Ag3Pt4Se in Cm; ML-r²SCAN, quasi-harmonic to first order; mean linear thermal expansion at 300 K by r2SCAN 14.3 10⁻⁶/K